Estimates for ideal, clean interfaces

formula & theory & remark & W$_{sep}$ [J/m^2] \\
\hline
BaNbO$_{3}$(100) (Pm$\bar{3}$m) deposited on Cs(100) (Im$\bar{3}$m) & surrogate r2SCAN+rVV10 & - & 0.43 \\
Co$_{2}$AlSi$_{2}$(01$\bar{1}$1) (P$\bar{3}$m1) deposited on MgS(100) (Fm$\bar{3}$m) & surrogate r2SCAN+rVV10 & this method failed a lab check: work of separation & 0.59 \\
Y$_{4}$C$_{5}$(100) (Pbam) deposited on LaRu$_{2}$(100) (Fd$\bar{3}$m) & surrogate r2SCAN+rVV10 & - & 2.31 \\
Sr$_{2}$In$_{2}$O$_{5}$(100) (Ima2) deposited on LiBr(100) (Fm$\bar{3}$m) & surrogate r2SCAN+rVV10 & - & 1.03 \\
V(110) on Ta-ended Ta2B(001) (CuAl2 structure) & surrogate r2SCAN+rVV10 & this method has passed no lab check, and failed one on pairs that react & 5.01 \\
PdCoO$_{2}$(0001) (R$\bar{3}$m) deposited on SrCu$_{2}$O$_{2}$(100) (I4$_{1}$/amd) & surrogate r2SCAN+rVV10 & this method failed a lab check: work of separation & 2.14 \\
Pm-3m Sc3InN(100) on Pm-3m NbIr3(100) & surrogate r2SCAN+rVV10 & - & 4.64 \\
I4/mcm Ir3Si(001) on I4/mmm Na2HgO2(001) & surrogate r2SCAN+rVV10 & this method failed a lab check: work of separation & 0.69 \\
ZrSi$_{2}$(010) (Cmcm) deposited on CrB$_{4}$(101) (Pnnm) & surrogate r2SCAN+rVV10 & - & 3.28 \\
Bi$_{2}$Te$_{2}$S(0001) (R$\bar{3}$m) deposited on RbNdS$_{2}$(10$\bar{1}$1) (R$\bar{3}$m) & surrogate r2SCAN+rVV10 & - & 0.21 \\
LaPb$_{3}$(110) (Pm$\bar{3}$m) deposited on V$_{3}$Ge(100) (Pm$\bar{3}$n) & surrogate r2SCAN+rVV10 & - & 2.28 \\
Pmmn CuTe(001) on P-3m1 SnS2(0001) & surrogate r2SCAN+rVV10 & this method failed a lab check: work of separation & 0.27 \\
I4/mcm CoSn2(110) on R-3m RbErS2(10-14) & surrogate r2SCAN+rVV10 & this method failed a lab check: work of separation & 0.66 \\
LuPd(100) (Pm$\bar{3}$m) deposited on PtSn$_{2}$(110) (Fm$\bar{3}$m) & surrogate r2SCAN+rVV10 & - & 2.59 \\
Al(111) (Fm$\bar{3}$m) deposited on Zr$_{3}$Al$_{3}$C$_{5}$(0001) (P6$_{3}$/mmc) & surrogate r2SCAN+rVV10 & - & 1.98 \\
Pd$_{3}$Sn(110) (Pm$\bar{3}$m) deposited on AlAs(110) (F$\bar{4}$3m) & surrogate r2SCAN+rVV10 & this method failed a lab check: work of separation & 2.05 \\